However they are worded, all statements below give machine-learned estimates of the named method's results, not calculations or measurements. Some random noise has been added.

For an interface holding 6.7 atoms of nitrogen per square nanometre between Al3Sc(111) and WSi-terminated W5Si3(110) (W5Si3 type) (remark: this method has passed no lab check, and failed one on pairs that react), the work of adhesion (energy per area to part the interface into relaxed surfaces, leaving the impurity where the energy is lower) at the ML-estimated r2SCAN+rVV10 level of theory is 2.3 J/m^2.
At the ML-estimated r2SCAN+rVV10 level, the separation energy per unit area (after relaxation, impurity kept on the side that minimizes the energy) for MoN(10-10) (δ-MoN type) coated with Ru(0001), with carbon at 0.73 monolayer coverage at the boundary (remark: this method has passed no lab check, and failed one on pairs that react) is 3.0 J/m^2.
Going by ML-estimated r2SCAN+rVV10, the relaxed adhesion energy (work per area to split the interface, minimized over which surface keeps the impurity) for a film of Re(0001) on Ta-terminated Ta2B(001) (CuAl2 type) with 0.80 ML of chlorine at the interface (remark: this method has passed no lab check, and failed one on pairs that react) should be about 0.75 J/m^2.
Applied to SnO(001) (litharge type) covered first with a sheet density of 8.7e14 hydrogen atoms per cm² and then with Cd(0001) (remark: not checked against measurements), ML-estimated r2SCAN meta-GGA gives the relaxed work of adhesion as 0.06 J/m^2.
ML-estimated r2SCAN+rVV10 | the Sn(100)/GaN(10-10) (wurtzite type) interface with 4.3e14 hydrogen atoms per square centimetre (remark: this method failed its lab check) | relaxed separation energy per unit area | about 1.1 J/m^2
Result for the CuPd(110)-on-RuO2(100) (rutile type) interface carrying hydrogen at 11.3 atoms per nm² (remark: not checked against measurements), ML-estimated r2SCAN meta-GGA level, work of separation (relaxed, with the impurity staying on whichever surface gives the lower energy): 1.4 J/m^2.
ML-estimated r2SCAN meta-GGA | the Nb(110)/Ta2B(101) (CuAl2 type) junction incorporating 5.7 atoms/nm² of silicon (remark: not checked against measurements) | interfacial work of separation | 3.6 J/m^2
The ML-estimated r2SCAN+rVV10 film-substrate work of separation (including relaxation, with the impurity remaining on the surface where it is more stable) for the Cu(111)-on-Sr2TiO4(001) (K2NiF4 type) interface carrying 4.0 atoms/nm² of carbon (remark: this method failed a lab check: a work of adhesion's change between two substrates) is about 1.4 J/m^2.
For Al3Sc(111) bonded to Al-terminated Ta2AlC(0001) (211 MAX type) with an amount of fluorine equivalent to 1/4 ML in between (remark: not checked against measurements), the ML-estimated r2SCAN meta-GGA work of separation after relaxation is 1.23 J/m^2.
ML-estimated r2SCAN+rVV10 predicts the relaxed separation energy per unit area for Cu(111) on MgGa2O4(001) (spinel type) with a sheet density of 4.3e14 sulfur atoms per cm² between them (remark: this method failed a lab check: a work of adhesion's change between two substrates) to be about 0.5 J/m^2.
When Si2N2O(110) (sinoite type) coated with Pt(001), with sulfur at 0.92 monolayer coverage at the boundary (remark: this method failed its lab check) is treated with ML-estimated r2SCAN+rVV10, the relaxed work of adhesion is about 0.9 J/m^2.
Evaluating the work of separation for a film of Os(0001) on TaN(10-11) (ε-TaN structure) with oxygen at 0.59 monolayer coverage at the interface (remark: not checked against measurements) with ML-estimated r2SCAN meta-GGA gives about 0.3 J/m^2.
With exchange and correlation described by ML-estimated r2SCAN+rVV10, the relaxed film-substrate work of separation for the interface between Ni(001) and LiTaO3(11-20) (lithium niobate type) containing sulfur at a coverage of 1/2 ML (remark: this method failed a lab check: a work of adhesion's change between two substrates) is 0.5 J/m^2.
The ML-estimated r2SCAN meta-GGA data give the separation energy per unit area (after relaxation, impurity kept on the side that minimizes the energy) for the Mo(110)/ZrN(110) (rock salt type) interface with 12.4 atoms/nm² of boron (remark: not checked against measurements) as about 3.8 J/m^2.
Property: relaxed work of adhesion; system: Cu(001)/YOF(0001) (rhombohedral oxyfluoride type) with sulfur impurities at 8.1e14 cm⁻² between film and substrate (remark: this method failed a lab check: a work of adhesion's change between two substrates); ML-estimated r2SCAN+rVV10 value: 0.3 J/m^2.
